Estimates from a network trained on simulations for materials that may not exist

Tm4(Te4O10)(SO4)4 (space group P63/m); ML-r²SCAN; hole mass: 6.6 m_e
CdS₁₋ₓSeₓ (x = 0.3125)/InₓAl₁₋ₓP (x = 0.875) heterojunction, (001) orientation, at the in-plane lattice constant of GaAs; ML-HSE06+SOC (remark: this method failed a lab check); hole barrier from the first layer into the second: -0.62 eV
amorphous Te-S-Al (38 at.% S and 10 at.% Al, balance Te); ML-r²SCAN with HSE06's shift (remark: a learned potential made the glass; this method failed a lab check); estimated Tauc gap: 0.65 eV
MoTaTe₄ (space group No. 6), neutral vacancy on the Te sublattice, in the tellurium-rich limit; ML-r²SCAN+rVV10; formation energy: 2.26 eV